Estimated by a model fitted to DFT

We ran surrogate r2SCAN+rVV10 on P63/mmc Tb(10-11) on Im-3m Cr(100) and found that its work of separation W_sep is 2.74 J/m^2.
When a hexagonal HfB₂(0001)/rhombohedral NaRhO₂(0001) junction is calculated with surrogate r2SCAN+rVV10 (remark: this method failed a lab check: work of separation), the work of separation W_sep is 1.34 J/m^2.
When P63/mmc AuSn(0001) on I4/m Ti5Te4(100) is calculated with surrogate r2SCAN+rVV10, the work of separation W_sep is 1.18 J/m^2.
When I4/mmm Sr3Ti2O7(001) on Fm-3m MnSe(100) is calculated with surrogate r2SCAN+rVV10, the work of separation W_sep is 1.22 J/m^2.